ML-HSE06 + SOC predicts that AlAs₁₋ₓPₓ (x = 0.4375)/AlP, coherently strained to (001)-oriented GaAs has a predicted band gap of the first layer of 1.92 eV.
ML-r²SCAN+rVV10 gives cubic GaAs (110) on ε-GaSe (0001) a shortest film–substrate distance of 3.64 angstrom.